amorphous Si72Zn15Sr8Na5 oxide | ML-r2SCAN+rVV10 (remark: a learned potential made the glass) | formation energy relative to the pure elements: -2.83 eV atom⁻¹
amorphous ZnO–SnO2–WO3 (56 mol% ZnO, 36 mol% SnO2, 8 mol% WO3) | ML-r2SCAN+rVV10 (remark: a learned potential made the glass) | formation energy relative to the pure elements: -1.73 eV atom⁻¹
amorphous Hf0.78W0.16Al0.06O1.22N0.6 | ML-r2SCAN+rVV10 (remark: a learned potential made the glass) | formation energy relative to the pure elements: -2.76 eV atom⁻¹
amorphous Sb21Ge10Te57Se12 | ML-r2SCAN+rVV10 (remark: a learned potential made the glass) | formation energy relative to the pure elements: 0.00 eV atom⁻¹
amorphous Nb62Si38 | ML-r2SCAN (remark: a learned potential made the glass) | formation energy relative to the pure elements: -0.40 eV atom⁻¹
amorphous Sb40Se31Sn29 | ML-r2SCAN+rVV10 (remark: a learned potential made the glass) | formation energy relative to the pure elements: -0.09 eV atom⁻¹
amorphous Ni71Zr15Al14 | ML-r2SCAN (remark: a learned potential made the glass) | formation energy relative to the pure elements: -0.31 eV atom⁻¹
amorphous HfO2–La2O3–SiO2–Al2O3 (50.9 mol% HfO2, 15.2 mol% La2O3, 27.9 mol% SiO2, 6.1 mol% Al2O3) | ML-r2SCAN+rVV10 (remark: a learned potential made the glass) | formation energy relative to the pure elements: -3.53 eV atom⁻¹
amorphous Ge16Te56Se28 | ML-r2SCAN+rVV10 (remark: a learned potential made the glass) | formation energy relative to the pure elements: 0.00 eV atom⁻¹
amorphous ZnO-In2O3 (molar ratio 74.2:25.8) | ML-r2SCAN+rVV10 (remark: a learned potential made the glass) | formation energy relative to the pure elements: -1.64 eV atom⁻¹
amorphous Sc2O3–Ta2O5 (73 mol% Sc2O3, 27 mol% Ta2O5) | ML-r2SCAN+rVV10 (remark: a learned potential made the glass) | formation energy relative to the pure elements: -3.57 eV atom⁻¹
amorphous Hf0.7B0.2Si0.1O1.03N0.58 | ML-r2SCAN+rVV10 (remark: a learned potential made the glass) | formation energy relative to the pure elements: -2.69 eV atom⁻¹